Machine-learning estimates, not calculations

Q: What does estimated r2SCAN+rVV10 give for P42/mnm TaO2(100) on Pmc21 ScAlN2(010) [wurtzite (10-10)] (remark: this method failed a lab check: work of separation)?
A: The separation work is 2.6 J m-2.

Task: estimate the estimated r2SCAN+rVV10 result for a TiB(001) (Pnma)/LiF(100) (Fm-3m) junction (remark: this method failed a lab check: work of separation).
Answer: separation work 0.8 J m-2

Q: What does estimated r2SCAN+rVV10 give for a Zr$_{5}$Te$_{4}$(100) (I4/m)/W(111) (Im-3m) junction?
A: The separation work is 2.5 J m-2.

Task: estimate the estimated r2SCAN+rVV10 result for a LaPb$_{3}$(100) (Pm-3m)/BaPd(010) (Cmcm) junction.
Answer: separation work 1.1 J m-2

Q: What does estimated r2SCAN+rVV10 give for a TaIr$_{3}$(110) (Pm-3m)/RuS$_{2}$(100) (Pa-3) junction (remark: this method failed a lab check: work of separation)?
A: The separation work is 2.8 J m-2.

Task: estimate the estimated r2SCAN+rVV10 result for an IrO$_{2}$(110) (P4$_{2}$/mnm)/YIr$_{2}$(110) (Fd-3m) junction.
Answer: separation work 3.5 J m-2